Neural-network predictions for materials that may not exist (not first-principles results)

amorphous Zn49P27Sb13Ge11 oxide by ML-r²SCAN+rVV10 (remark: a learned potential made the glass) => formation energy E_f -2.0 eV atom⁻¹
Cs2S2 in Immm, (100) surface, from the bulk band edges by ML-HSE06 hybrid DFT => ionisation energy 3.9 eV